SrMg9SiP4Br3N3 (Pm, monoclinic) was studied in ML-r²SCANh, where its average volume per atom equals 19.8 Å^3/atom.
Within ML-r²SCAN, Ba5Cu2O8 (I4/mmm, tetragonal) is found to have a hole polaron binding energy of 161 meV.
CuPbCl4 (P2_1/c, monoclinic) was studied in ML-r²SCAN+rVV10, where its maximum local moment m_max equals 0.61 μB.
Within ML-r²SCAN, Mo6PtGe (Pm-3, cubic) is found to have a Debye sound velocity vD of 3.69 km s⁻¹.